Estimates for ideal, clean interfaces

surrogate r²SCAN+rVV10 gives calcium fluoride (111) (Fm-3m) with a NbIr3(100) (Pm-3m) overlayer (remark: this method failed a lab check: work of separation) a work of separation of 0.8 J/m².
surrogate r²SCAN+rVV10 predicts that lutetium monosulfide (100) (Fm-3m) with a LaCd(100) (Pm-3m) overlayer has a work of separation of 1.89 J/m².